| formula | symmetry | theory | elastic tensor component C66 [GPa] |
|---|---|---|---|
| Ca3SnSe4 | #47 | ML-r²SCAN+rVV10 | 33.6 |
| ZnGa7Cu3Rh6 | #25 | ML-r2SCAN | 72.8 |
| TaRhSi | #11 | ML-r2SCAN | 159.8 |
| La2IrAgPb4 | #38 | ML-r2SCAN | 29.2 |